# ML estimates for materials that may not exist (not first-principles results)

boron arsenide (001) with a TiGa3 overlayer by ML-r2SCAN with HSE06 band edges (remark: this method failed a lab check) => Schottky barrier to the conduction band 1.13 eV
gallium arsenide (001) with a Zr3Cu4Si2 overlayer by ML-r2SCAN with HSE06 band edges (remark: this method failed a lab check) => Schottky barrier to the conduction band 0.53 eV
H-terminated diamond(001) with a Be5Au overlayer by ML-r2SCAN with HSE06 band edges (remark: this method failed a lab check) => Schottky barrier to the conduction band 4.91 eV
ZrIr3 on α-Ga2O3(0001) by ML-r2SCAN with HSE06 band edges (remark: this method failed a lab check) => Schottky barrier to the conduction band 0.60 eV
indium phosphide (110) with an YAg overlayer by ML-r2SCAN with HSE06 band edges (remark: this method failed a lab check) => Schottky barrier to the conduction band 0.14 eV
diamond(111) with a TiAl2 overlayer by ML-r2SCAN with HSE06 band edges (remark: this method failed a lab check) => Schottky barrier to the conduction band 4.07 eV
indium arsenide (110) with a VAu2 overlayer by ML-r2SCAN with HSE06 band edges (remark: this method failed a lab check) => Schottky barrier to the conduction band -0.37 eV
gallium nitride (0001) with a platinum monobismuthide overlayer by ML-r2SCAN with HSE06 band edges (remark: this method failed a lab check) => Schottky barrier to the conduction band 0.87 eV